Output of a DFT surrogate for materials that may not exist (not simulated directly):

formula; space group; system; functional; formation energy [eV]
Sn3Y2S6; C2/m; neutral point defect V_S, S-rich; ML-HSE06+D3; 3.14
CoCe2O5; Cmcm; neutral O vacancy, O-rich; ML-r2SCAN+U; 3.89
Nb2ScLaC3; Cmm2; neutral point defect V_C, C-rich; ML-DFT (r2SCAN); 1.89
ordered Cd0.5Zn0.5S; P-4m2; neutral point defect V_Cd, Cd-rich; ML-r2SCAN+rVV10; 4.21
C6H8CdAt2N2; P21/m; neutral point defect V_N, N-rich; ML-r2SCAN+rVV10; 2.78
Ti13Hf2NbN16; P4/mmm; neutral N vacancy, N-rich; ML-DFT (r2SCAN); 1.16
BiVO3; Cccm; neutral point defect Vac_V, V-rich; ML-r2SCAN+rVV10; 4.85
Al6Sr5O14; Cmc21; neutral point defect V_O, O-rich; ML-DFT (r2SCAN); 6.34
V4CN3; P-6m2; neutral point defect Vac_N, N-rich; ML-DFT (r2SCAN); 2.97
CuW3; Pm-3n; neutral point defect V_Cu, Cu-rich; ML-DFT (r2SCAN); 2.16
Cd2In2CoW3O14; Cm; neutral W vacancy, W-rich; ML-r2SCAN+U; 5.47
MgLa6Sb2; P-62m; neutral point defect V_Mg, Mg-rich; ML-r2SCAN+rVV10; 1.09
Cd7Ag2S8; I-4m2; neutral point defect V_S, S-rich; ML-r2SCAN+rVV10; 2.36
C11H10N2O4; P-1; neutral O vacancy, O-rich; ML-DFT (r2SCAN); 1.66
Rb2W3O12Po; P31c; neutral point defect V_Po, Po-rich; ML-DFT (r2SCAN); 6.08
Cs2SrP2O6; R-3m; neutral O vacancy, O-rich; ML-DFT (r2SCAN); 5.06
FeZrB4; Pbam; neutral point defect V_Zr, Zr-rich; ML-DFT (r2SCAN); 4.35
Ir3Mn; Pm-3m; neutral point defect V_Ir, Ir-rich; ML-DFT (r2SCAN); 2.02
Ti3P4O14; P-1; neutral point defect V_Ti, Ti-rich; ML-r2SCAN+U; 4.38
Zr3SiN2; P63/mmc; neutral Si vacancy, Si-rich; ML-DFT (r2SCAN); 1.63
Ti4Ag2Se4S; Cmc21; neutral Se vacancy, Se-rich; ML-DFT (r2SCAN); 3.12
Nb5S4; I4/m; neutral point defect V_S, S-rich; ML-DFT (r2SCAN); 3.66
PaO5As; Pnma; neutral point defect V_O, O-rich; ML-DFT (r2SCAN); 2.30
Fe2SrSb2; P-3m1; neutral point defect V_Fe, Fe-rich; ML-r2SCAN+rVV10; 0.08